Within ML-DFT (r2SCAN), the Lu$_{5}$Si$_{3}$/Si(111) metal-semiconductor junction, with Al segregated at the interface is found to have a specific interfacial energy of 0.62 J/m^2.